Surrogate-model predictions

formula	method	remark	work of separation [J/m²]
Im-3m Mo(110) on P21/c BaO2H2(001)	ML-estimated r²SCAN+rVV10	this method failed a lab check: work of separation	0.9
P-3m1 Ag2F(01-11) on I4/mmm ZrH2(101)	ML-estimated r²SCAN+rVV10	-	2.2
cubic YIr2(110) on top of orthorhombic Ir2Si(010)	ML-estimated r²SCAN+rVV10	-	4.6
orthorhombic Gd3NbO7(100) on top of pyrochlore La2Zr2O7(110)	ML-estimated r²SCAN+rVV10	-	2.1
rhombohedral LaCuO2(01-12) on top of tetragonal CsN3(112)	ML-estimated r²SCAN+rVV10	-	0.7
tetragonal TaAs(103) on top of cubic VN(100)	ML-estimated r²SCAN+rVV10	-	1.4
fcc Au(100) on top of marcasite-type NiSb2(101)	ML-estimated r²SCAN+rVV10	-	1.8
P-3m1 PtSe2(0001) on P63mc Ru7B3(0001)	ML-estimated r²SCAN+rVV10	-	2.2
In(101) on top of Si-terminated CoSi(111) (FeSi structure)	ML-estimated r²SCAN+rVV10	this method has passed no lab check, and failed one on pairs that react	2.2
marcasite-type CuSe2(001) on top of orthorhombic AgCu2PS4(010)	ML-estimated r²SCAN+rVV10	this method failed a lab check: work of separation	0.6
α-Ti3SiC2(10-12) on top of trigonal MgCl2(0001)	ML-estimated r²SCAN+rVV10	this method failed a lab check: work of separation	0.3
P6/mmm BaAg5(10-10) on I4122 CdAs2(110)	ML-estimated r²SCAN+rVV10	this method failed a lab check: work of separation	1.4
hexagonal Hf5Ge3(0001) on top of trigonal ZrSe2(0001)	ML-estimated r²SCAN+rVV10	this method failed a lab check: work of separation	1.8
TiSi2(010) [Cmcm] on top of rhombohedral BaNiF6(10-10)	ML-estimated r²SCAN+rVV10	this method failed a lab check: work of separation	3.4
Pt3Sn(111) on top of Ta2O5(110) (B-type pentoxide structure)	ML-estimated r²SCAN+rVV10	this method failed a lab check: a work of adhesion's change between two substrates	1
Fm-3m Co2MnGa(111) on P-3m1 Nd2O2S(0001)	ML-estimated r²SCAN+rVV10	this method failed a lab check: work of separation	2.3
orthorhombic Hf3AlN(001) on top of rock-salt ThP(100)	ML-estimated r²SCAN+rVV10	-	2
L10 MnPt(110) on top of orthorhombic PtSi(101)	ML-estimated r²SCAN+rVV10	-	3.4
orthorhombic CsO(011) on top of orthorhombic Sr2PdO3(001)	ML-estimated r²SCAN+rVV10	-	0.3
B2 HoRh(111) on top of orthorhombic CaZrO3(010)	ML-estimated r²SCAN+rVV10	this method failed a lab check: work of separation	2
orthorhombic FeP2(101) on top of rock-salt LiF(100)	ML-estimated r²SCAN+rVV10	-	0.4
hexagonal AlB2(10-11) on top of orthorhombic PdGe(111)	ML-estimated r²SCAN+rVV10	-	2.2
Cmcm YGe(010) on R-3 Mo3Te4(01-12)	ML-estimated r²SCAN+rVV10	-	1.2
Pm-3m SrHg(100) on Fd-3m YRh2(100)	ML-estimated r²SCAN+rVV10	-	2.3